Estimates for ideal, clean interfaces

Q: What does ML-estimated r2SCAN+rVV10 give for a LaMg3(111) (Fm-3m)/LaMg2(111) (Fd-3m) stack?
A: The ideal work of separation is 1.76 J m⁻².

Q: What does ML-estimated r2SCAN+rVV10 give for Hf(0001)/B-ended aluminium diboride-type HfB2(0001) (remark: this method has passed no lab check, and failed one on pairs that react)?
A: The ideal work of separation is 7.71 J m⁻².